A machine-learned model estimated all of the following values to approximate the stated functional; they are not calculations or measurements. Some random noise has been added.

The estimated r2SCAN functional places the interface segregation energy for an interstitial Al atom at the boundary between Si (110) and a film of ScNi2Ga (remark: an idealized interface) at about -3.26 eV.
Next is the P_Si substitutional defect at the interface that Si (001) forms with a-Y0.8Sr0.2O1.4 (remark: an idealized interface; a learned potential made the glass), where estimated r2SCAN puts the segregation energy (minimum dopant energy over interface sites minus its energy within the semiconductor) at -0.4 eV.
For a system consisting of the a-ScTaO4/Si (001) interface with a single Cr interstitial (remark: an idealized interface; a learned potential made the glass), the estimated r2SCAN interfacial segregation energy is about 0.1 eV.
Method: estimated r2SCAN; property: interface segregation energy (lowest-energy interface site minus semiconductor bulk site); structure: an interstitial O atom at an interface site in the Gd5Si3/Si (111) stack (remark: an idealized interface); value: -1.6 eV.
As for the O interstitial at the interface that Si (110) forms with VNi3 (remark: an idealized interface), the interface segregation energy (lowest-energy interface site minus semiconductor bulk site) with estimated r2SCAN comes out at about -1.0 eV.
For reference, the estimated r2SCAN segregation energy (minimum dopant energy over interface sites minus its energy within the semiconductor) for a single In atom replacing Si at the junction of Ni and Si (001) (remark: an idealized interface) is -2.41 eV.
Checked the estimated r2SCAN segregation energy (final minus initial energy as the dopant leaves the semiconductor interior for the best interface site) for substitutional Te located at the Ge (110)/TiSi boundary (remark: an idealized interface) and got -2.53 eV.
The dopant segregation energy obtained with estimated r2SCAN for a single Sc interstitial where Y5Ge3 meets Si (001) (remark: an idealized interface) is -1.65 eV.
Estimated interfacial segregation energy for Zn occupying one Si site located at the Si (001)/WGe2 (MoSi2 type) boundary (remark: an idealized interface) (estimated r2SCAN): -1.0 eV.
For the Al interstitial at the interface between Zr2Rh and Ge (111) (remark: an idealized interface), estimated r2SCAN gives the interface segregation energy as -2.73 eV.
For a single Mo interstitial at the ScSi (CrB type)/Si (111) interface (remark: an idealized interface), the estimated r2SCAN interface segregation energy is -1.86 eV.
With estimated r2SCAN, the interface segregation energy for the Nb/Si (001) interface with a single Ga atom replacing Si (remark: an idealized interface) is -0.8 eV.
With estimated r2SCAN, the segregation energy (negative when the best interface site is more stable than a site inside the semiconductor) for a single Sb atom replacing Si at the Ta2AlC (MAX phase)/Si (001) interface (remark: an idealized interface) is -0.6 eV.
If you need the dopant segregation energy (positive if the dopant prefers the semiconductor interior to every interface site) for the NiGe (MnP type)/SiGe (110) heterointerface hosting the Mg-on-Si substitution (remark: an idealized interface), estimated r2SCAN gives -2.46 eV.
The bulk-to-interface segregation energy for Mn at an interstitial site at the interface between Pd2Si and SiGe (110) (remark: an idealized interface), according to estimated r2SCAN, is about -1.9 eV.
